Surrogate-model predictions

[ML-r2SCAN+rVV10] V(110) on NaF(110) (rock salt structure) (remark: this method failed a lab check: a work of adhesion's change between two substrates): interfacial work of separation = 0.8 J m⁻²
[ML-r2SCAN+rVV10] bcc V (100) on hexagonal BaAgSb (10-10) (remark: this method failed a lab check: work of separation): interfacial work of separation = 1.3 J m⁻²
[ML-r2SCAN+rVV10] orthorhombic ZrSi (001) on cubic MgSe (100) (remark: this method failed a lab check: work of separation): interfacial work of separation = 0.9 J m⁻²
[ML-r2SCAN+rVV10] fluorite-type PrH2 (111) on cubic NaCl (100) (remark: this method failed a lab check: work of separation): interfacial work of separation = 0.2 J m⁻²
[ML-r2SCAN+rVV10] trigonal NiTe2 (0001) on tetragonal YSi2 (101): interfacial work of separation = 1.2 J m⁻²
[ML-r2SCAN+rVV10] CrB-type NiB (110) on rock-salt ThP (100): interfacial work of separation = 2.7 J m⁻²
[ML-r2SCAN+rVV10] Heusler Co2FeSi (110) on rock-salt PaAs (100): interfacial work of separation = 2.9 J m⁻²
[ML-r2SCAN+rVV10] tetragonal V5Si3 (110) on tetragonal AuI (001) (remark: this method failed a lab check: work of separation): interfacial work of separation = 1.7 J m⁻²
[ML-r2SCAN+rVV10] fcc Cu (111) on tetragonal AgAlS2 (110) (remark: this method failed a lab check: work of separation): interfacial work of separation = 1.3 J m⁻²
[ML-r2SCAN+rVV10] rock-salt InTe (110) on cubic Nb3Sn (110): interfacial work of separation = 2.7 J m⁻²
[ML-r2SCAN+rVV10] orthorhombic ZrSi (111) on orthorhombic Zr3AlN (021): interfacial work of separation = 3.1 J m⁻²
[ML-r2SCAN+rVV10] tetragonal Ca4Sb2O (001) on trigonal Te (10-10): interfacial work of separation = 0.6 J m⁻²
[ML-r2SCAN+rVV10] orthorhombic YGe (010) on cubic ScPdSb (110) (remark: this method failed a lab check: work of separation): interfacial work of separation = 1.9 J m⁻²
[ML-r2SCAN+rVV10] P6/mmm ScB2(11-20) on Ibam SiS2(010) (remark: this method failed a lab check: work of separation): interfacial work of separation = 1.1 J m⁻²
[ML-r2SCAN+rVV10] cubic ScAl3 (100) on tetragonal CdZnTe2 (001) [zincblende (100)] (remark: this method failed a lab check: work of separation): interfacial work of separation = 0.9 J m⁻²
[ML-r2SCAN+rVV10] tetragonal Hf2Ge (101) on fluorite-type PrH2 (111): interfacial work of separation = 1.8 J m⁻²
[ML-r2SCAN+rVV10] P4/nmm Ta2Se(001) on Pnnm OsSb2(101) (remark: this method failed a lab check: work of separation): interfacial work of separation = 0.8 J m⁻²
[ML-r2SCAN+rVV10] Y(0001) on NbN(001) (rock salt structure) (remark: this method has passed no lab check, and failed one on pairs that react): interfacial work of separation = 2.7 J m⁻²
[ML-r2SCAN+rVV10] cementite-type Cr3C (010) on hexagonal Na3As (0001) (remark: this method failed a lab check: work of separation): interfacial work of separation = 1.6 J m⁻²
[ML-r2SCAN+rVV10] cubic CoSi2 (110) on cubic CdF2 (111) (remark: this method failed a lab check: work of separation): interfacial work of separation = 0.9 J m⁻²
[ML-r2SCAN+rVV10] cubic SrMg (100) on cubic LaZn (110): interfacial work of separation = 1.5 J m⁻²
[ML-r2SCAN+rVV10] cubic SrS (100) on trigonal CaMg2N2 (0001): interfacial work of separation = 0.6 J m⁻²
[ML-r2SCAN+rVV10] trigonal TiSe2 (0001) on trigonal PtSe2 (0001): interfacial work of separation = 0.3 J m⁻²
[ML-r2SCAN+rVV10] tetragonal TiAl3 (112) on orthorhombic Ta3I7 (001) (remark: this method failed a lab check: work of separation): interfacial work of separation = 0.5 J m⁻²
[ML-r2SCAN+rVV10] cubic BaNbO3 (100) on tetragonal Ba4Sb2O (001) (remark: this method failed a lab check: work of separation): interfacial work of separation = 0.9 J m⁻²
[ML-r2SCAN+rVV10] hexagonal WC (10-10) on cubic VH2 (110): interfacial work of separation = 4.4 J m⁻²
[ML-r2SCAN+rVV10] Ti-terminated 312 MAX-structured Ti3AlC2 (0001) covered by Sb (0001) (remark: this method has passed no lab check, and failed one on pairs that react): interfacial work of separation = 2.2 J m⁻²
[ML-r2SCAN+rVV10] orthorhombic CaSO4 (001) on rhombohedral Sb2TeSe2 (0001): interfacial work of separation = 0.2 J m⁻²
[ML-r2SCAN+rVV10] CuPd(110) on TaN-ended Ta2N(−12−11) (ε-Fe2N structure) (remark: this method has passed no lab check, and failed one on pairs that react): interfacial work of separation = 3.9 J m⁻²
[ML-r2SCAN+rVV10] MnP-structured NiSi (011) covered by Re (0001) (remark: this method has passed no lab check, and failed one on pairs that react): interfacial work of separation = 4.1 J m⁻²
[ML-r2SCAN+rVV10] P-3m1 MgI2(01-11) on P-421m BaTe3(001): interfacial work of separation = 0.3 J m⁻²
[ML-r2SCAN+rVV10] AuCu3-type TmIn3 (110) on chalcopyrite AgInTe2 (110) (remark: this method failed a lab check: work of separation): interfacial work of separation = 1.3 J m⁻²